A fitted model's guesses for materials that may not exist (not simulated directly)

A tin dopant on an indium site in tetragonal AlInP<sub>2</sub> (space group I-42d) was studied in ML-r²SCAN with HSE06 band edges (remark: further charges may be stable), where its E(0/1+) - E<sub>VBM</sub> equals 2.2 eV.